Learned estimates of DFT results for known or invented materials (not simulated directly):

1. RaMg2Si2O7(001) surface in P2_1: ML-r²SCAN ionization energy 5.38 eV
2. In2S3 in R-3m, (10-14) surface: ML-r²SCAN+rVV10 ionization energy 6.29 eV
3. neptunyl fluoride(10-14) surface in R-3m: ML-r²SCAN+rVV10 ionization energy 7.70 eV
4. BiCdS2Cl in Pnma, (101) surface: ML-r²SCAN ionization energy 6.37 eV
5. zinc sulfide(10-10) surface in P3_121: ML-r²SCAN+rVV10 ionization energy 6.14 eV
6. sodium ditungstate(100) surface in P-1: ML-GGA-PBEsol ionization energy 6.64 eV
7. K9Sm4Hg6Bi3O26(11-1) surface in C2/m: ML-r²SCAN (remark: 4f levels left out) ionization energy 4.43 eV
8. CdPdFe2O6(021) surface in Cmmm: ML-r²SCAN+rVV10 ionization energy 5.84 eV
9. ZnAl2GeN4(102) surface in I-42m: ML-r²SCAN ionization energy 5.44 eV
10. Nd4C2O7Te2Se(101) surface in I4_1/amd: ML-r²SCAN (remark: 4f levels left out) ionization energy 4.88 eV
11. TiO(CO3) in P-1, (111) facet: ML-r²SCAN+rVV10 ionization energy 7.99 eV
12. copper stannate(10-11) surface in R-3: ML-r²SCAN+U ionization energy 6.65 eV
13. Rb4Sr4BiV3O16(10-1) surface in P1: ML-r²SCAN ionization energy 4.43 eV
14. calcium pyroniobate(010) surface in P-1: ML-r²SCAN ionization energy 7.17 eV
15. Sr4CoTaO8(041) surface in Cmmm: ML-r²SCAN ionization energy 3.33 eV
16. MnGa2C2O8(112) surface in I4_1/acd: ML-r²SCAN ionization energy 6.09 eV
17. potassium thiocyanate(100) surface in Pnma: ML-r²SCAN ionization energy 5.78 eV
18. LiSrB3S6 in Cc, (010) surface: ML-r²SCAN+D3 ionization energy 5.84 eV
19. ordered Sr0.5Ca0.5CO3(131) surface in Amm2: ML-r²SCAN ionization energy 5.87 eV
20. Tl3NbSe3S(11-20) surface in R3m: ML-r²SCAN+rVV10 ionization energy 5.29 eV
21. SrCdS2(11-20) surface in R-3m: ML-r²SCAN+rVV10 ionization energy 4.88 eV
22. copper zirconate(111) surface in Pc: ML-r²SCAN ionization energy 5.72 eV
23. AgMn3I4(010) surface in Pmn2_1: ML-r²SCAN ionization energy 5.71 eV
24. ordered Ba0.5Ca0.5Mn2O3(121) surface in Pnma: ML-r²SCAN ionization energy 3.29 eV